To the reader: each result here is what a machine-learned model estimates the named functional would give, not a calculation or measurement. Some random noise has been added.

When W(110) in contact with TiSi-ended Mn5Si3-type Ti5Si3(10-11) across an interface containing Al at a coverage of 1/3 ML (remark: not checked against measurements) is treated with surrogate r2SCAN, the work of adhesion (energy per area to part the interface into relaxed surfaces, leaving the impurity where the energy is lower) is 3.36 J/m².
For the interfacial segregation energy (energy at the preferred interface site, taking the semiconductor interior as zero) of one Mn atom in an interstitial position placed at the Mo3Ga-on-Si(001) interface (remark: an idealized interface), surrogate r2SCAN yields -2.70 eV.
Q: What is the surrogate HSE06 overall cluster binding energy (all species neutral, positive when more stable than the fully separated parts) for a vacancy decorated with two Mg and one N on adjacent substitutional sites in Si (Fd-3m)? A: 6.21 eV.
Surrogate HSE06 puts the pair dissociation energy (energy needed to split the neutral pair into isolated neutral defects) for an interstitial H atom and one W atom in place of a host Mo atom in adjacent positions in the MoS2 (P63/mmc) lattice at 1.1 eV.
The surrogate r2SCAN work of adhesion (energy per area to part the interface into relaxed surfaces, leaving the impurity where the energy is lower) for Al2O3(11-20) (corundum structure) coated with Nb(110), with 0.60 ML of H at the boundary (remark: not checked against measurements) is 1.5 J/m².
The table lists the surrogate HSE06 pairing energy (isolated neutral defects minus neutral pair, positive if bound) for a single Ti vacancy as a nearest neighbour of the Sb_Ti substitutional defect in TiO2 (P42/mnm) as 3.4 eV.
